Values estimated by a neural network for known or invented materials (not simulated directly)

* Li11Ga2Al7 (R-3m): ML-r2SCAN ΔEf -0.22 eV per atom
* monoclinic thulium hafnium titanium telluride (TmHf₉Ti₃Te₇) (C2): ML-r2SCAN ΔEf -0.62 eV per atom
* tetragonal Sr₄Ca₂MgSi₆Pd₆ (I4/mmm): ML-r2SCAN ΔEf -0.74 eV per atom
* Eu2Hf2Ti5O17 (Pccm): ML-r2SCAN ΔEf -3.45 eV per atom
* tetragonal Re₄ZnYb₄Sr₇O₂₄ (P4mm): ML-r2SCAN ΔEf -2.72 eV per atom
* trigonal lithium terbium aluminum nitride (Li₃Tb₂AlN₄) (P-3m1): ML-r2SCAN ΔEf -1.26 eV per atom
* orthorhombic La₄AsHO₃Te (Pmm2): ML-HSE06 ΔEf -2.65 eV per atom
* BaAlInSiBi4 (C2): ML-r²SCAN+rVV10 ΔEf -0.23 eV per atom
* orthorhombic rhenium iridium silicide (ReIrSi₃) (Pbcn): ML-r2SCAN ΔEf -0.52 eV per atom
* monoclinic gallium titanium oxide (Ga₂TiO₂) (P2/m): ML-r2SCAN ΔEf -1.93 eV per atom
* rhombohedral Ti₃Lu₂O₂N₄ (R-3m): ML-r2SCAN ΔEf -2.36 eV per atom
* orthorhombic Ba₂Zn₃Al₅ intermetallic (Ibam): ML-r2SCAN ΔEf -0.29 eV per atom